Surrogate-model predictions

Q: What does ML-predicted r²SCAN give for interstitial vanadium diffusion in 4H-CSi [P6_3mc, hexagonal] (triply positive)?
A: The migration barrier is 2.75 eV.

Task: estimate the ML-HSE result for a calcium–chlorine defect pair (Ca_Ti–Cl_O) in anatase O2Ti.
Answer: complex binding energy (Ca_Ti⁰ + Cl_O⁺³ → (Ca_Ti–Cl_O)⁺³, energy released on pairing) 0.64 eV

Task: estimate the ML-estimated HSE result for a beryllium–fluorine defect pair (Be_Ga–F_i) in beta-Ga2O3 [C2/m, monoclinic].
Answer: complex binding energy (n-type limit, E_F = E_c, energy released on pairing) -0.2 eV

Q: What does ML-estimated HSE give for an arsenic–chromium defect pair (As_Si–Cr_i) in alpha-quartz O2Si?
A: The complex binding energy (As_Si⁻¹ + Cr_i⁰ → (As_Si–Cr_i)⁻¹, energy released on pairing) is 1.22 eV.

Task: estimate the ML-predicted HSE result for a beryllium–sulfur defect pair (Be_Si–S_N) in sinoite (N2OSi2) (remark: shallow levels aren't counted).
Answer: E(0/-1) - E_VBM 1.11 eV

Q: What does ML-estimated HSE give for diffusion of tin-site molybdenum via tin vacancies in rutile O2Sn [P4_2/mnm, tetragonal] (doubly negative)?
A: The migration barrier is 3.87 eV.

Task: estimate the estimated HSE result for Li on Ca's site next to Y on Ca's site in CaF2 [Fm-3m].
Answer: complex binding energy (Li_Ca⁻¹ + Y_Ca⁺¹ → (Li_Ca–Y_Ca)⁰, energy released on pairing) 0.61 eV

Task: estimate the ML-HSE result for Mn on Ge's site next to a vacancy of O in rutile GeO2 [P42/mnm].
Answer: complex binding energy (neutral pair from neutral constituents, energy released on pairing) 1.16 eV